Task: estimate the ML-DFT (r2SCAN) result for orthorhombic LaAuAl2 (Cmcm).
Answer: reflectance at 650 nm 57 %